Surrogate-model predictions

HfZrO4 in Pc, Mn on Zr's site next to interstitial C, an ordered alloy
functional: ML-estimated HSE
remark: shallow levels aren't counted
E(+3/+4) - E_VBM: 0.72 eV

alpha-Al2O3 in R-3c, Sc on Al's site next to Zr on Al's site
functional: surrogate HSE
remark: shallow levels aren't counted
E(-1/0) - E_VBM: 6.78 eV

Si2N2O in Cmc21, Fe on Si's site next to Li on Si's site
functional: ML-predicted HSE
remark: shallow levels aren't counted
E(0/+1) - E_VBM: 0.47 eV

w-AlN, P atom occupying a N lattice site paired with a Sc atom occupying an Al lattice site
functional: ML-predicted HSE
remark: shallow levels aren't counted
E(0/+1) - E_VBM: 1.16 eV

ferroelectric orthorhombic HfO2, Lu atom occupying a Hf lattice site paired with a Se atom occupying an O lattice site
functional: ML-predicted HSE
remark: shallow levels aren't counted
E(-3/-2) - E_VBM: 5.9 eV

wurtzite GaN, Ag atom occupying a Ga lattice site paired with a Hf atom occupying a Ga lattice site
functional: surrogate HSE
remark: shallow levels aren't counted
E(-1/0) - E_VBM: 1.18 eV

beta-Ga2O3 in C2/m, As on O's site next to Ti on Ga's site
functional: ML-HSE
remark: shallow levels aren't counted
E(0/+1) - E_VBM: 2.08 eV

monoclinic ZrO2, Ge atom occupying a Zr lattice site paired with a Mn atom occupying a Zr lattice site
functional: surrogate HSE
remark: shallow levels aren't counted
E(-2/-1) - E_VBM: 2.87 eV

α-quartz GeO2 in P3121, interstitial F next to interstitial N
functional: surrogate HSE
remark: shallow levels aren't counted
E(-2/-1) - E_VBM: 4.33 eV

diamond cubic Si in Fd-3m, substitutional Te impurity paired with a Na interstitial defect
functional: ML-estimated HSE
remark: shallow levels aren't counted
E(+1/+2) - E_VBM: 0.36 eV

4H-SiC, In atom occupying a C lattice site paired with interstitial C
functional: surrogate HSE
remark: shallow levels aren't counted
E(0/+1) - E_VBM: 1.99 eV

rhombohedral perovskite LaAlO3, B atom occupying a La lattice site paired with a Be atom occupying a La lattice site
functional: ML-HSE
remark: shallow levels aren't counted
E(-4/-3) - E_VBM: 5.25 eV

hexagonal BN, Mo atom occupying a B lattice site paired with a B-site vacancy
functional: estimated HSE
remark: shallow levels aren't counted
E(-2/-1) - E_VBM: 4.21 eV

α-quartz SiO2 in P3221, Ba on Si's site next to interstitial Na
functional: estimated HSE
remark: shallow levels aren't counted
E(-1/0) - E_VBM: 2.44 eV

hexagonal La2O3, C atom occupying a La lattice site paired with interstitial O
functional: ML-HSE
remark: shallow levels aren't counted
E(-3/-1) - E_VBM: 4.27 eV

c-In2O3, Ca atom occupying an In lattice site paired with a Zn atom occupying an In lattice site
functional: ML-predicted HSE
remark: shallow levels aren't counted
E(-2/-1) - E_VBM: 1.5 eV

rutile TiO2 in P4_2/mnm, S atom occupying an O lattice site paired with a H interstitial defect
functional: ML-predicted HSE
remark: shallow levels aren't counted
E(0/+1) - E_VBM: 3.32 eV